# Estimates from a network trained on simulations for possibly hypothetical materials (not simulated directly)

YAuSb (Pnma)
functional: ML-r²SCAN
predicted band gap: 0.00 eV

monoclinic CaYMgNbO6 (Pc)
functional: ML-r²SCAN
bulk modulus: 158 GPa